Compound & Symmetry & System & Functional & Remark & Result \\
\hline
Ni₁₅SnGe₄ & P4/mmm, #123 & - & ML-r2SCAN & - & predicted energy band gap 0.00 eV \\
La₈Al₂Rh & C2/m, #12 & - & ML-r2SCAN & - & plasma frequency 2.30 eV \\
BaSrYBiO6 & P-1 & - & ML-r2SCAN & - & predicted energy band gap 2.73 eV \\
In0.625Al0.375P/AlAs on InP(001) & - & - & ML-HSE06+SOC & this method failed a lab check & CBM of AlAs relative to In₀.₆₂₅Al₀.₃₇₅P -0.16 eV \\
Ba₃La₆Pd₂Pt & C2/m, #12 & - & ML-r2SCAN & - & predicted energy band gap 0.00 eV \\
TiOF(012) surface & Pmmn, #59 & - & ML-r2SCAN+U+rVV10 & - & surface energy 0.88 J m-2 \\
R-3m KPrO2(10-14) on Ama2 Sr2GeSe4(010) & - & - & ML-r2SCAN+rVV10 & this method failed a lab check & work of separation per unit area 0.61 J m-2 \\
La₃PtSi₃ & C2/m, #12 & - & ML-r2SCAN & - & plasma frequency 1.89 eV \\
orthorhombic Zr₂Se(010)/rhombohedral CrCl₃(0001) interface & - & - & ML-r2SCAN+rVV10 & this method failed a lab check & work of separation per unit area 1.42 J m-2 \\
Ga₂Zr₅O₁₃ & R3, #146 & - & ML-PBEsol & - & B_0 201 GPa \\
Ca₂Ni₃HfSi₄ & P4̄m2, #115 & - & ML-r2SCAN & - & shear modulus 58 GPa \\
SnMoWO8 & P1 & - & ML-HSE06 & - & predicted energy band gap 3.55 eV \\
Ba₃Ti₂O₇ & Fmm2, #42 & N at the O position & ML-HSE06 & further charges may be stable & (0/-) acceptor level above the valence band 1.77 eV \\
Cs₂Yb₂SbN & P4mm, #99 & - & ML-r2SCAN+rVV10 & - & predicted energy band gap 0.00 eV \\
Zn2SnO4 & R-3 & (10-11) surface & ML-r2SCAN & - & valence band maximum below the vacuum level 6.63 eV \\
Ba₃BeSe₄ & P4̄3m, #215 & Se vacancy, growth conditions giving the lowest defect formation energy & ML-r2SCAN+rVV10 with HSE06 band edges & further charges may be stable & formation energy (E_F = E_g/2) 0.28 eV \\